## Ag2UTeSb2O12 (Pmc21)
ML-r2SCAN meta-GGA results
shear elastic modulus: 45.2 GPa

## MnPtGe (P4/nmm)
ML-DFT (PBEsol) results
intrinsic resistivity at 300 K: 36.3 μΩ-cm

## MgSb2S4 (Pnma), (001) surface plane
ML-r2SCAN meta-GGA results
ionization potential (IP): 5.95 eV

## hexagonal Zr5Ge3(0001)/pyroxene-type BiGaO3(001) interface
ML-r2SCAN+rVV10 results
remark: this method failed a lab check
W_sep: 2.75 J/m^2